Properties predicted by machine learning for materials that may not exist

ML-DFT-r2SCAN run on rhombohedral Mg₂InC in R3̄m, rhombohedral finished: reflectance at a wavelength of 633 nm = 64.8 %
ML-r²SCAN with spin–orbit coupling run on monoclinic Rb₂TiSb₂S₆ in C2/m, monoclinic finished: valence-band spin-splitting constant = 0.0000 eV Å
ML-r²SCAN+rVV10 run on LiSi2BrN2F6 in P2/m finished: effective hole mass for density of states calculations = 9.9 mₑ
ML-DFT-r2SCAN run on cubic PtSeS in F4̄3m, cubic finished: vibrational free energy at 1000 K = -345 meV atom⁻¹
ML-r²SCAN+rVV10 run on cubic Y₂ScTe₄ in Fd3̄m, cubic finished: position of the lowest plasmon resonance = 4.3 eV
ML-DFT-r2SCAN run on Hf10Sc2Ta3Ni5 in Cmmm finished: E_ZPE = 23.9 meV atom⁻¹
ML-DFT-r2SCAN run on La4ZnAl3 in P4/mmm finished: DOS at EF = 0.619 per eV per atom
ML-DFT-r2SCAN run on CaY2As2SO12 in R-3m finished: vibrational free energy at 50 K = 78.0 meV atom⁻¹
ML-DFT-r2SCAN run on Zr2Pt4CoGe3 in P-4m2 finished: bulk modulus B = 180 GPa
ML-DFT-r2SCAN run on orthorhombic Sr₃MgSnN₄ in Pnna, orthorhombic finished: effective LO phonon energy ħω_LO = 50.0 meV
ML-r²SCAN+rVV10 shifted to the HSE06 gap run on monoclinic K₂PaU₂Se₆ in C2/m, monoclinic finished: α_dir(589 nm) = 9.1 per μm
ML-DFT-r2SCAN run on MnGe in P213 finished: DOS at EF = 0.427 per eV per atom
ML-DFT-r2SCAN run on trigonal CoSnCr₂Te₆ in P3̄1m, trigonal finished: density ρ = 6.55 g/cm^3
ML-r²SCAN with spin–orbit coupling run on tetragonal AcPaO₄ in P4/mmm, tetragonal finished: valence-band spin-splitting constant = 0.0000 eV Å
ML-DFT-r2SCAN run on monoclinic LaNiAl₁₁ in C2/m, monoclinic, (3 1 0)-oriented surface finished: isotropic surface stress f (tensile positive) = 1.82 N/m
ML-r²SCAN shifted to the HSE06 gap run on orthorhombic Mg₂TaO₄ in C222₁, orthorhombic finished: estimated absorption onset relative to the band gap = 0.191 eV
ML-r²SCAN+U run on rhombohedral LaMg₂FeO₆ in R3, rhombohedral, at T = 300 K finished: lattice thermal conductivity along the c axis = 4.5 W/m-K
ML-DFT-r2SCAN run on hexagonal MgTaB₈TeSe in P6̄2m, hexagonal finished: resistivity scaling figure of merit ρλ for the best axis = 17.1 ×10⁻¹⁶ Ω m²
ML-DFT-HSE06 run on trigonal Y₃ScC₂S₂ in P3m1, trigonal finished: estimated SOC-corrected minimum direct gap = 0.76 eV
ML-DFT-r2SCAN run on tetragonal Rh₂Ga₂Cr in I4/mmm, tetragonal finished: luminous transmittance of a 10 nm thick film = 21.0 %
ML-r²SCAN shifted to the HSE06 gap run on K2NaGa(CN)6 in P21/c finished: Abbe number (νd) = 49.3
ML-r²SCAN+rVV10 run on orthorhombic C₄H₄PtN₃O₃ in Pnma, orthorhombic finished: transverse sound velocity = 1.79 km s⁻¹
ML-DFT-r2SCAN run on rhombohedral NaHoS₂ in R3̄m, rhombohedral finished: maximum phonon wavenumber = 316 1/cm
ML-DFT-r2SCAN run on monoclinic Rb₂Pa₃O₅Cl₇ in C2/c, monoclinic, neutral O vacancy defect (Vac_O), μ_O at the O-rich limit finished: E_f (unrelaxed) = 6.6 eV